Properties predicted by machine learning for materials that may not exist

crystalline W₃HfC₄ electrode on a-Al₂O₃, with 7 O/nm² at the interface | ML-r²SCAN (remark: a learned potential made the glass; this method failed a lab check) | effective work function: 4.50 eV
crystalline Mn₃ZnN₄ electrode on a-SiO₂ | ML-r²SCAN (remark: a learned potential made the glass; this method failed a lab check) | effective work function: 4.00 eV
crystalline WZr electrode on a-Al₂O₃, with 4.5 O/nm² at the interface | ML-r²SCAN (remark: a learned potential made the glass; this method failed a lab check) | effective work function: 3.81 eV
AlZr electrode on a-ZrO₂ | ML-r²SCAN (remark: a learned potential made the glass; this method failed a lab check) | effective work function: 3.75 eV
AuBe electrode on a-Al₂O₃ | ML-r²SCAN (remark: a learned potential made the glass; this method failed a lab check) | effective work function: 4.06 eV
Ni₃W electrode on a-HfO₂, with 2 O/nm² at the interface | ML-r²SCAN (remark: a learned potential made the glass; this method failed a lab check) | effective work function: 4.49 eV
Cu electrode on a-HfSiO₄ | ML-r²SCAN (remark: a learned potential made the glass; this method failed a lab check) | effective work function: 4.27 eV
TiW electrode on a-SiO₂ | ML-r²SCAN (remark: a learned potential made the glass; this method failed a lab check) | effective work function: 3.79 eV
Co₃Nb electrode on a-HfO₂, with 7 O/nm² at the interface | ML-r²SCAN (remark: a learned potential made the glass; this method failed a lab check) | effective work function: 4.72 eV
Mg₃Au electrode on a-ZrO₂, with 4.5 O/nm² at the interface | ML-r²SCAN (remark: a learned potential made the glass; this method failed a lab check) | effective work function: 3.57 eV
GaPd on amorphous HfO2 | ML-r²SCAN (remark: a learned potential made the glass; this method failed a lab check) | effective work function: 4.14 eV
TiMn electrode on a-HfSiO₄ | ML-r²SCAN (remark: a learned potential made the glass; this method failed a lab check) | effective work function: 3.94 eV